Note: every value here is a machine-learned estimate of the named method's result; none was calculated or measured. Some random noise has been added.

The ML-estimated HSE06 number for the neutral-state binding energy of the Si monovacancy in the first coordination shell of substitutional In on the Si site in SiGe is 1.6 eV.
The ML-estimated HSE06 prediction for the defect-pair binding energy (all species neutral, positive for attraction) of a single O interstitial in the first coordination shell of Cl at a site normally held by C in diamond is 3.74 eV.
ML-estimated HSE06 association energy (energy released on pairing, with all species neutral) for a complex of substitutional Sb and a single Sb atom replacing Si at nearest-neighbour separation in silicon: 0.1 eV.
The short answer is that the ML-estimated HSE06 binding energy for the 1NN complex of one H atom in place of a host Te atom with an interstitial Ru atom in zinc-blende CdTe (remark: all defects neutral) is 1.6 eV.
Our ML-estimated HSE06 estimate of the neutral-interstitial binding energy for Ge containing interstitial C attached to a vacancy decorated with two As on adjacent substitutional sites is 2.4 eV.
Result for an extra B atom between lattice sites at the interface between HfGe and Si(111) (remark: an idealized interface), ML-estimated r2SCAN level, interfacial segregation energy: about -3.8 eV.
In ML-estimated HSE06, the binding energy (drop in energy from two distant neutral defects to one neutral pair) associated with the nearest-neighbour pair of a single Zr interstitial and an interstitial O atom in GeO2 (P3121) is 4.5 eV.
For an interface holding B impurities at 8.7e14 cm⁻² between Sn(100) and Mo5Si3(101) (W5Si3 structure) (remark: this method has passed no lab check, and failed one on pairs that react), the relaxed separation work (lower of the values for leaving the impurity on the film or on the substrate) expected from ML-estimated r2SCAN+rVV10 is 1.44 J/m².
As for Ge containing an extra W atom between lattice sites attached to a complex of one vacancy and two N on adjoining lattice sites (remark: all defects neutral), the stepwise interstitial binding energy with ML-estimated HSE06 comes out at about 5.0 eV.
With ML-estimated HSE06, the pair binding energy (neutral charge states, negative if unbound) for the W_i defect and interstitial Ag side by side in hexagonal La2O3 is 0.9 eV.
Entry for silicon containing substitutional O and an interstitial W atom as nearest neighbours: ML-estimated HSE06 pair binding energy (energy of the isolated neutral defects minus that of the neutral pair) = 2.4 eV.
The ML-estimated HSE06 prediction for the pair binding energy (energy of the isolated neutral defects minus that of the neutral pair) of a complex of Ag occupying one Mg site and the Sr_Mg substitutional defect at nearest-neighbour separation in MgO (Fm-3m) is 1.13 eV.
Property: pairwise binding energy; system: an interstitial Na atom and an extra Ni atom between lattice sites side by side in germanium (remark: all defects neutral); ML-estimated HSE06 value: 1.1 eV.
